Estimated by a model fitted to DFT

Q: What does estimated r2SCAN+rVV10 give for PbF2(111) covered by Sc2C(0001) (remark: this method failed a lab check: work of separation)?
A: The W_sep is 3.05 J/m^2.

Task: estimate the estimated r2SCAN+rVV10 result for La2Hf2O7(110) covered by InTaO4(110).
Answer: W_sep 1.56 J/m^2